| formula | space group | method | remark | result |
|---|---|---|---|---|
| wurtzite-derived Mg2PN3(100) contacted by C15 ScNi2(100) | - | ML-r2SCAN+rVV10 with HSE06 band edges | this method failed a lab check | Schottky barrier Φ_n 2.65 eV |
| Fr2CuO2 | I4/mmm | ML-r2SCAN+rVV10 | - | predicted energy band gap 0.23 eV |